Output of a DFT surrogate for possibly hypothetical materials (not first-principles results).

According to ML-DFT-r2SCAN, amorphous Fe68Co16Ti6Zr10 (remark: a learned potential made the glass; the modulus is about 15% above a fully relaxed glass's) has an elastic modulus of 133 GPa.
At the ML-r2SCAN+rVV10 level, amorphous 48ZnO-36GeO₂-16WO₃ (mol%) (remark: a learned potential made the glass) shows an elastic modulus of 66 GPa.
According to ML-r2SCAN+rVV10, amorphous 49.3In₂O₃-28.4TeO₂-22.4HfO₂ (mol%) (remark: a learned potential made the glass) has an elastic modulus of 96 GPa.
At the ML-DFT-r2SCAN level, Zr₂₈B₂₁Cu₄₅Mo₆ amorphous alloy (remark: a learned potential made the glass; the modulus is about 15% above a fully relaxed glass's) shows an elastic modulus of 120 GPa.
At the ML-r2SCAN+rVV10 level, amorphous Ta10Te90 (remark: a learned potential made the glass) shows an elastic modulus of 20.6 GPa.
According to ML-r2SCAN+rVV10, amorphous Zr77Sn23 oxynitride with 50% N (remark: a learned potential made the glass) has an elastic modulus of 140 GPa.
At the ML-r2SCAN+rVV10 level, amorphous 44Ta₂O₅-35La₂O₃-21Na₂O (mol%) (remark: a learned potential made the glass) shows an elastic modulus of 75 GPa.
At the ML-r2SCAN+rVV10 level, amorphous W67Sn14Sb12Ga7 oxide (remark: a learned potential made the glass) shows an elastic modulus of 45.0 GPa.
According to ML-r2SCAN+rVV10, a-Sb₂₁As₁₀Te₆₉ (remark: a learned potential made the glass) has an elastic modulus of 20.6 GPa.
At the ML-DFT-r2SCAN level, a-W₄₁Si₄₉N₁₀ (remark: a learned potential made the glass; the modulus is about 15% above a fully relaxed glass's) shows an elastic modulus of 197 GPa.
According to ML-r2SCAN+rVV10, amorphous Zr63Mo27Si10 oxide (remark: a learned potential made the glass) has an elastic modulus of 96 GPa.
At the ML-DFT-r2SCAN level, Co₅₂Si₂₀B₁₈Ta₁₀ amorphous alloy (remark: a learned potential made the glass; the modulus is about 15% above a fully relaxed glass's) shows an elastic modulus of 203 GPa.
At the ML-r2SCAN+rVV10 level, a-Li₂₅Se₄₃W₃₂ (remark: a learned potential made the glass) shows an elastic modulus of 52.7 GPa.
According to ML-r2SCAN+rVV10, amorphous 68ZrO₂-27BaO-5HfO₂ (mol%) (remark: a learned potential made the glass) has an elastic modulus of 93 GPa.
According to ML-r2SCAN+rVV10, a-B₀.₆₂Mg₀.₂Si₀.₁₈O₁.₀₈₄N₀.₂₇₁ (remark: a learned potential made the glass) has an elastic modulus of 67 GPa.
According to ML-DFT-r2SCAN, Co₅₂B₁₉Fe₂₉ amorphous alloy (remark: a learned potential made the glass; the modulus is about 15% above a fully relaxed glass's) has an elastic modulus of 178 GPa.